Predictions of a model fitted to DFT for known or invented materials:

[ML-r2SCAN+rVV10] AgZnBeGaTe4 [I-4]: compression modulus = 53 GPa